Please note that all values here are machine-learned estimates of the indicated method's results, not actual calculations or measurements. Some random noise has been added.

Applied to the complex formed by barium substituting for germanium and selenium substituting for silicon in zinc blende GeSi (an ordered alloy), ML-estimated HSE06 gives the binding energy (positive if they attract) (between neutral defects) as 2.9 eV.
Density functional theory with ML-estimated HSE06 puts the trapping energy (energy released when the neutral cluster binds one more neutral interstitial) for Si containing the C interstitial attached to a dopant-vacancy complex of composition Bi4V at 0.47 eV.
Note that the ML-estimated HSE06 total complex binding energy (summed formation energies of the neutral constituents minus that of the neutral cluster) for the N2MgV cluster in germanium (Ge) is about 4.78 eV.
Note on a complex of a substitutional Ga impurity and an interstitial Ti atom in Si-I: binding energy (positive if they attract) (between neutral defects) with ML-estimated HSE06 is 1.89 eV.
Here the total association energy (energy released when the vacancy and all dopants come together, all species neutral) for the vacancy-dopant cluster Sn2Ge2V in Si (silicon) is given by ML-estimated HSE06 as 3.2 eV.
Q: What is the ML-estimated HSE06 pair binding energy (neutral defects, isolated defects minus complex) for a Br–O defect pair (Br_Si–O_Si) in silicon-I? A: about 2.9 eV.
For reference, the ML-estimated HSE06 E_bind (neutral defects, energy cost of separating the pair) for the C–B complex (Cᵢ–B_Si) in zinc-blende Si₀.₅Ge₀.₅ (ordered alloy) is 1.77 eV.
Q: What is the ML-estimated HSE06 trapping energy (energy released when the neutral cluster binds one more neutral interstitial) for interstitial Au attached to a cluster of two Bi substituted next to a vacancy in diamond-cubic Ge (#227)? A: 3.3 eV.
Within the ML-estimated HSE06 approximation, the incremental binding energy (separate cluster and interstitial minus the combined complex, all neutral) for interstitial N bound to a complex of one vacancy and four N on adjoining lattice sites in diamond cubic Si (Fd-3m, no. 227) takes the value 1.76 eV.
ML-estimated HSE06 binding energy of the added interstitial for the defect in silicon-I made by adding the Li interstitial to a complex of one vacancy and three Sb on adjoining lattice sites (remark: all defects neutral): 1.4 eV.
At the ML-estimated HSE06 level, the total vacancy-dopant binding energy for a vacancy with two P and two Zn on neighbouring lattice sites in diamond-cubic germanium (Fd-3m, #227) (remark: all defects neutral) is 4.71 eV.
Q: What is the ML-estimated HSE06 binding energy (positive if they attract) (between neutral defects) for Au_Ge–Ru_i in diamond-cubic germanium (Fd-3m)? A: 1.38 eV.
